Properties predicted by machine learning for materials that may not exist

| crystal | functional | unrelaxed separation energy per unit area [J m⁻²] |
|---|---|---|
| Td-MoTe2/monolayer MoSSe (S side down) | ML-r²SCAN+rVV10 | 0.28 |
| Os(0001)/monolayer PtTe2 | ML-r²SCAN+rVV10 | 1.83 |